Machine-learning estimates, not calculations

Calculations on Zr3Te(110)/AgIn5Se8(001) with estimated r2SCAN+rVV10 (remark: this method failed a lab check: work of separation) yield a work of separation of 3.2 J m-2.

Calculations on P63/mmc Ru(10-10) on P42/mnm IrO2(101) with estimated r2SCAN+rVV10 yield a work of separation of 4.2 J m-2.

Calculations on Fm-3m ThP(100) on Pm-3m ScPt3(111) with estimated r2SCAN+rVV10 yield a work of separation of 2.8 J m-2.

Calculations on Hf(0001)/MgB9N(0001) with estimated r2SCAN+rVV10 (remark: this method failed a lab check: work of separation) yield a work of separation of 3.8 J m-2.

With estimated r2SCAN+rVV10, we obtain for a Tl(0001)/orthorhombic perovskite-type YAlO3(100) stack (remark: this method failed a lab check: a work of adhesion's change between two substrates) a work of separation of 0.6 J m-2.

Calculations on P4/nmm NaMgAs(001) on P-3m1 SnS2(0001) with estimated r2SCAN+rVV10 yield a work of separation of 0.5 J m-2.

Calculations on Ta(110)/Pt3Si(10-1) with estimated r2SCAN+rVV10 yield a work of separation of 4.4 J m-2.

Calculations on Cu(110)/ScPd3(110) with estimated r2SCAN+rVV10 yield a work of separation of 3.4 J m-2.